Calculated results with some random noise added

Compound, Symmetry, Case, Functional, "Binding energy ((Sr(Hf)-Ti(Hf))[2-] formed from Sr(Hf)[2-] + Ti(Hf)[0], energy released on pairing) [eV]"
polar orthorhombic HfO2, "Pca21, orthorhombic", complex of Ti at the Hf position and Sr at the Hf position (TiHf–SrHf), approximate hybrid DFT (HSE06), 0.08